Predictions of a model fitted to DFT for materials that may not exist (not calculations):

ML-r2SCAN run on Co12CrIr9Ru2Zn24 (P-6m2) finished: interband ε2 (0.75 eV) = 48
ML-r2SCAN run on HfSn2Ga5 (C2/m) finished: interband ε2 (0.75 eV) = 78
ML-r2SCAN run on AsS3Sc4 (I4/mmm) finished: interband ε2 (0.75 eV) = 5.0
ML-r2SCAN run on Al3Ba2PdPt4 (P-4m2) finished: interband ε2 (0.75 eV) = 42
ML-r2SCAN run on FeGa2Ti5 (I4/mmm) finished: interband ε2 (0.75 eV) = 44
ML-r2SCAN run on NiAl3 (nickel trialuminide) (I4/mmm) finished: interband ε2 (0.75 eV) = 49
ML-r2SCAN run on CaMgNi4Sc2 (R-3m) finished: interband ε2 (0.75 eV) = 40
ML-r2SCAN run on Au6Ca3CuGe4 (Imm2) finished: interband ε2 (0.75 eV) = 35
ML-r2SCAN run on Ca2Co3Ge4Pd (P-4m2) finished: interband ε2 (0.75 eV) = 53
ML-r2SCAN run on TiMnIr2 (P4/mmm) finished: interband ε2 (0.75 eV) = 29
ML-r2SCAN run on CaGa2Ti4Y2 (C2/m) finished: interband ε2 (0.75 eV) = 39
ML-r2SCAN run on AuPd2RhSc4 (R-3m) finished: interband ε2 (0.75 eV) = 26
ML-r2SCAN run on Ir5Pt4Tc4 (I4/m) finished: interband ε2 (0.75 eV) = 134
ML-r2SCAN run on Fe2Ga18Ni9Pu3W (Amm2) finished: interband ε2 (0.75 eV) = 50
ML-r2SCAN run on BaCo2Ge2 (Cmcm) finished: interband ε2 (0.75 eV) = 26
ML-r2SCAN run on CuSi2 (Fm-3m) finished: interband ε2 (0.75 eV) = 12
ML-r2SCAN run on BaCuSi3Sn (Fmmm) finished: interband ε2 (0.75 eV) = 37
ML-r2SCAN run on AlFe4Mg5 (P4/mmm) finished: interband ε2 (0.75 eV) = 48
ML-r2SCAN run on C2Hf2Mo (C2/c) finished: interband ε2 (0.75 eV) = 36
ML-r2SCAN run on CSeY2 (R-3m) finished: interband ε2 (0.75 eV) = 3.1
ML-r2SCAN run on Y3Rh2Ge4 (C2/m) finished: interband ε2 (0.75 eV) = 37
ML-r2SCAN run on Ir5La8Rh (I-4) finished: interband ε2 (0.75 eV) = 39
ML-r2SCAN run on Co6TaV (P4/mmm) finished: interband ε2 (0.75 eV) = 30
ML-r2SCAN run on La2Co2In (C2/c) finished: interband ε2 (0.75 eV) = 49